Estimates, from a fitted model

ML-estimated room-temperature thermal conductivity [W/(m K)]:
Ag5GeAs3 | 4.7
Cs2Se | 0.78
Be0.03Mg0.97Te | 5.0
AlO (Pbca) | 17
SP4 | 7.7
AuBiTe4 | 0.8
Lu7Ni2Se2 | 4.6
Ga2Mg3Si3O12 | 4.0